ML-r2SCAN+rVV10 predicts that BaPS4 (2L) (remark: this method failed a lab check) has a work of separation of 0.248 J/m². ML-r2SCAN+rVV10 gives AuI (2L) (remark: this method failed a lab check) a work of separation of 0.262 J/m². ML-r2SCAN+rVV10 gives CrO3 (2L) (remark: this method failed a lab check) a work of separation of 0.283 J/m². ML-r2SCAN+rVV10 gives bilayer Td-CoN2 (remark: this method failed a lab check) a work of separation of 0.474 J/m². ML-r2SCAN+rVV10 gives MnCoTe4 (2L) (remark: this method failed a lab check) a work of separation of 0.512 J/m². ML-r2SCAN+rVV10 gives PdPS (2L) (remark: this method failed a lab check) a work of separation of 0.440 J/m². ML-r2SCAN+rVV10 predicts that Mg3Si4O10(OH)2 (2L) (remark: this method failed a lab check) has a work of separation of 0.247 J/m². ML-r2SCAN+rVV10 predicts that bilayer CdInAlSe4 (remark: this method failed a lab check) has a work of separation of 0.264 J/m². ML-r2SCAN+rVV10 gives NaOH (2L) (remark: this method failed a lab check) a work of separation of 0.379 J/m². ML-r2SCAN+rVV10 predicts that NbRuTe4 (2L) (remark: this method failed a lab check) has a work of separation of 0.372 J/m². ML-r2SCAN+rVV10 gives NbRhSe4 (2L) (remark: this method failed a lab check) a work of separation of 0.354 J/m². ML-r2SCAN+rVV10 predicts that IrNiTe4 (2L) (remark: this method failed a lab check) has a work of separation of 0.747 J/m². ML-r2SCAN+rVV10 gives bilayer CrAgP2S6 (remark: this method failed a lab check) a work of separation of 0.252 J/m². ML-r2SCAN+rVV10 gives Sn2Sb2Se5 (2L) (remark: this method failed a lab check) a work of separation of 0.324 J/m². ML-r2SCAN+rVV10 predicts that WO3 (2L) (remark: this method failed a lab check) has a work of separation of 0.423 J/m². ML-r2SCAN+rVV10 predicts that NiSe2Cl (2L) (remark: this method failed a lab check) has a work of separation of 0.329 J/m². ML-r2SCAN+rVV10 gives Fe2SbS2 (2L) (remark: this method failed a lab check) a work of separation of 0.412 J/m². ML-r2SCAN+rVV10 gives TaNiTe5 (2L) (remark: this method failed a lab check) a work of separation of 0.347 J/m². ML-r2SCAN+rVV10 predicts that TaSe2Cl2 (2L) (remark: this method failed a lab check) has a work of separation of 0.234 J/m². ML-r2SCAN+rVV10 gives YCuP2Se6 (2L) (remark: this method failed a lab check) a work of separation of 0.257 J/m². ML-r2SCAN+rVV10 gives NbTe2 (2L) (remark: this method failed a lab check) a work of separation of 0.452 J/m². ML-r2SCAN+rVV10 gives bilayer HfTeS4 (remark: this method failed a lab check) a work of separation of 0.256 J/m².